Estimates from a network trained on simulations (not simulated directly).

ML-DFT-r2SCAN predicts that Ir1 Re3 Zn2 (P4/mmm) has a reflectivity at 650 nm of 61.3 %.

ML-DFT-r2SCAN predicts that Cu4 Ga1 Sn3 Sr2 (P-4m2) has a reflectivity at 650 nm of 65.9 %.

ML-DFT-r2SCAN gives Ga1 Ni2 Ta5 (I4/mcm) a reflectivity at 650 nm of 57.0 %.

ML-DFT-r2SCAN gives MgIrAg6 (P4/mmm) a reflectivity at 650 nm of 70.0 %.

ML-DFT-r2SCAN predicts that Al1 Ga5 N1 Sb1 (Pca2_1) has a reflectivity at 650 nm of 64.3 %.

ML-DFT-r2SCAN gives Fe3 Se2 Y1 (P4/mmm) a reflectivity at 650 nm of 46.3 %.

ML-DFT-r2SCAN predicts that La3Hg2Mo6Rh15W4 (P-62m) has a reflectivity at 650 nm of 59.8 %.

ML-DFT-r2SCAN predicts that Ni3NbS (P21/m) has a reflectivity at 650 nm of 54.7 %.